Surrogate-model predictions

compound  space group  case  method  remark  result
4H-SiC  P63mc  Bi on Si's site next to a vacancy of C  ML-estimated HSE06  shallow levels aren't counted  transition level above valence band (+2/+1) 0.77 eV
alpha-Al2O3  R-3c  scandium dopant on an aluminum site neighboring a zinc dopant on an aluminum site  surrogate HSE06  shallow levels aren't counted  transition level above valence band (0/-1) 1.1 eV
wurtzite GaN  P6_3mc  iodine dopant on a nitrogen site neighboring a gallium vacancy defect  ML-estimated HSE06  shallow levels aren't counted  transition level above valence band (+2/+1) 0.57 eV
monoclinic ZrO2  P2_1/c  germanium dopant on a zirconium site neighboring a silicon dopant on a zirconium site  estimated HSE06  shallow levels aren't counted  transition level above valence band (0/-2) 3.73 eV
monoclinic HfO2  P21/c  C on Hf's site next to Mo on Hf's site  surrogate HSE06  shallow levels aren't counted  transition level above valence band (-3/-4) 4.95 eV